{"compound": "melt-quenched amorphous Si7Te56S37", "method": "ML-r2SCAN+D3", "remark": "a learned potential made the glass", "formation energy [eV/atom]": -0.03}
{"compound": "SiO2/HfO2 (amorphous, oxide dipole layer with Al/Zr = 50/50, Al + Zr dose: 10.9×10¹⁴ atoms/cm²)", "method": "ML-r2SCAN", "remark": "a learned potential made the glass; this method failed a lab check; the HfO2 is largely crystalline", "threshold shift [V]": 0.038}
{"compound": "LaSe on InAlP2(001)", "method": "ML-r2SCAN", "interface energy [J/m²]": 0.19}
{"compound": "ordered Ga1.5Al0.5Ge0.5Si0.5As2", "space_group": "Cm", "system": "missing Ga atom (v_Ga)", "method": "an ML model of the study of a defect (r2SCAN+rVV10, against HSE06's band edges)", "remark": "further charges may be stable", "defect's formation energy in mid-gap, under the growth that favours it [eV]": 2.24}